Surrogate-model predictions

crystal & space group & case & method & migration barrier [eV] \\
\hline
SiGe & F-43m & Nb migration by the interstitial mechanism, ordered zinc-blende, charge +2 & ML-DFT-r2SCAN & 2.06 \\
polar orthorhombic HfO2 & - & arsenic–vacancy pair moving on the oxygen sublattice, 1- charge state & ML-DFT-r2SCAN & 3 \\
tetragonal O2Zr & - & indium interstitial migration, 1+ charge state & ML-estimated DFT-HSE06 & 1.36 \\
bulk 2H-MoS2 & - & ruthenium interstitial migration, 2+ charge state & ML-predicted DFT-r2SCAN & 1.44 \\
diamond-cubic Si & - & tungsten interstitial migration, 1+ charge state & estimated DFT-r2SCAN & 1.54 \\
ordered ferroelectric HfO4Zr & - & copper interstitial migration, 2+ charge state & ML-predicted DFT-HSE06 & 1.75 \\
LaAlO3 & R-3c & In migration by the interstitial mechanism, rhombohedral, charge +1 & ML-predicted DFT-r2SCAN & 1.12 \\
zircon-type HfO4Si & - & chlorine–vacancy pair moving on the oxygen sublattice, 1- charge state & ML-estimated DFT-HSE06 & 4.61 \\
4H-CSi & - & molybdenum interstitial migration, 4+ charge state & estimated DFT-r2SCAN & 2.63 \\
Si3N4 & P63/m & Ge migration by the interstitial mechanism, β-phase, charge +1 & ML-DFT-HSE06 & 0.27 \\
θ-Al2O3 & - & antimony interstitial migration, 3+ charge state & ML-predicted DFT-r2SCAN & 1.49 \\
rocksalt NZr & - & boron–vacancy pair moving on the nitrogen sublattice & surrogate DFT-r2SCAN & 4.16 \\
zincblende AsB & - & nickel interstitial migration, 2+ charge state & surrogate DFT-r2SCAN & 1.87 \\
wurtzite BeO & - & indium interstitial migration, 1+ charge state & estimated DFT-HSE06 & 1.05 \\
bixbyite In2O3 & - & niobium interstitial migration, 1+ charge state & estimated DFT-HSE06 & 1.83 \\
zincblende SZn & - & lithium–vacancy pair moving on the zinc sublattice, 3- charge state & ML-estimated DFT-r2SCAN & 1.14 \\